Machine-learning estimates, not calculations

ML-predicted HSE06 gives a single Pd atom replacing Si as a nearest neighbour of Al occupying one Si site in 4H-SiC (space group P63mc) an association energy for Al_Si(-1) + Pd_Si(0) → Al_Si–Pd_Si(-1) of 0.06 eV.
ML-estimated HSE06 predicts that a complex of a Cu interstitial and a Na interstitial in α-quartz SiO2 (space group P3221) has a binding energy (positive if they attract) (Cu_i(+1) + Na_i(+1) → Cu_i–Na_i(+2)) of -0.97 eV.